Formula	Symmetry	Functional	Formation energy per atom [eV per atom]
Ti4NbCo5	P4/mmm	ML-r2SCAN	-0.34
BaSnO₂S	P4mm	ML-r2SCAN	-2.04
Rb₂KAlP₂	Ibam	ML-r²SCAN+rVV10	-0.65
YbPo13	Fm-3c	ML-r2SCAN	-0.16